Compound	Space group	Case	Functional	Remark	Result
(10-1)-oriented CaPd3Bi3 surface	C2/m	-	ML-r2SCAN	-	surface energy γ 0.53 J/m^2
Hf2Pd9Cu	P4/mmm	-	ML-r2SCAN	-	shear modulus G 68 GPa
Ca3MgZnAs2S2	P-1	neutral V(S) center, S-rich	ML-r²SCAN+rVV10	-	formation energy E_f 5.44 eV
PdZr4Te8	C2/m	(001) surface	ML-BEEF-vdW, on RPBE's structures	-	ΔE_ads of Cl* (DFT, BEEF-vdW) -0.34 eV
(011)-oriented BaZn2O3 surface	Immm	-	ML-r2SCAN	-	VBM depth below vacuum 3.22 eV
Y13TlP7N2	Pm	-	ML-r2SCAN	-	K0 86 GPa
(213)-oriented CeMgGa3 surface	I-4m2	-	ML-r²SCAN+rVV10	-	electron work function 3.85 eV
Al4SbAs3	P-43m	Mg on Al's site, in the growth that favours it most	ML-r²SCAN+rVV10 with HSE06 band edges	further charges may be stable	formation energy with the Fermi level at midgap 0.81 eV
YH2 in contact with AlGaN2 (000-1)	-	-	ML-r²SCAN with HSE06 band edges	this method failed a lab check	barrier height ΦBn 1.57 eV
CsCON4H	P-1	(10-1) surface, from the bulk band edges	ML-HSE06	-	VBM depth below vacuum 5.94 eV
K2PuMnO4	P2/m	-	ML-r²SCAN+U	-	conduction-band effective mass 11.6 mₑ
a-Si0.46Al0.31Ta0.23O1.31N0.44	-	-	ML-r2SCAN	a learned potential made the glass	estimated Eg including tail states 2.76 eV
CaVP2O7	P-1	-	ML-r²SCAN+U and HSE06	-	static dielectric constant ε0 7.7
BaSr2Pt7B2	R-3m	-	ML-r2SCAN	-	Drude plasma frequency 2.95 eV
LiHf2N3	Immm	-	ML-r2SCAN	-	hole effective mass 0.59 mₑ
WO3	Pnma	neutral W vacancy, W-rich	ML-r²SCAN+rVV10	-	formation energy E_f 13.81 eV
argyrodite Ag9GaSe6	P2_13	V(Ag) center	ML-r²SCAN+rVV10 with HSE06 band edges	further charges may be stable	acceptor level (0/-1) above Ev 0.03 eV
amorphous Hf0.8Al0.2O1.9 deposited on InGaAs2	-	-	ML-r²SCAN with hybrid band edges	a learned potential made the glass; this method failed a lab check	conduction-band offset ΔEc (Hf0.8Al0.2O1.9 minus InGaAs2) 2.98 eV
triclinic Fe3Al2Si3 (001)/monoclinic Nb2O5 (100) heterojunction	-	-	ML-r²SCAN+rVV10 with HSE06 band edges	-	valence band offset Ev(Fe3Al2Si3) − Ev(Nb2O5) 3.57 eV
trigonal La2O2Se (01-11)/hexagonal Si3N4 (0001) heterojunction	-	-	ML-r²SCAN+rVV10 with HSE06 band edges	-	valence band offset Ev(La2O2Se) − Ev(Si3N4) -0.50 eV
HfV5Fe3C4	P3m1	-	ML-r2SCAN	-	Drude plasma frequency 2.05 eV
(10-12)-oriented Hf5Sb3 surface	P6_3/mcm	-	ML-r2SCAN	-	electron work function 3.90 eV
a-S66Ge27Ga7	-	-	ML-r²SCAN+D3	a learned potential made the glass	estimated gap without tail states 2.22 eV
BaP3NO11	P2_1/c	-	ML-r2SCAN	-	hole effective mass 19.0 mₑ
C8H12HgN2S2	C2/c	-	ML-r²SCAN+rVV10	-	conduction-band effective mass 1.93 mₑ
Ba2Mn(BO3)2	C2/m	at 300 K	ML-r2SCAN	-	lattice contribution to thermal conductivity in the isotopically pure limit 2.45 W/m·K
amorphous Si76Mo14Y10	-	-	ML-r2SCAN	a learned potential made the glass	mass density 4.58 g/cc
Pr3BiO7	P-1	-	ML-r2SCAN	-	conduction-band effective mass 0.81 mₑ
Zr6AlTe2	P-62m	-	ML-r2SCAN	-	estimated electronic band gap 0.00 eV
Ta4Os4InSb3	P-43m	-	ML-r2SCAN	-	shear modulus G 80 GPa
cubic TiN (100)/cubic Si (110), lattice match 3	-	-	ML-r²SCAN+rVV10	this method failed a lab check	ideal work of separation 1.39 J/m^2
YGa3N4	P6_3mc	temperature: 300	ML-r2SCAN	-	isotopically pure average lattice thermal conductivity at 300 K (r2SCAN, BTE) 27.7 W/m·K